Machine-learning estimates, not calculations

surrogate r2SCAN gives the interstitial Ti atom in the 0 charge state in 4H-SiC a migration enthalpy of 2.64 eV.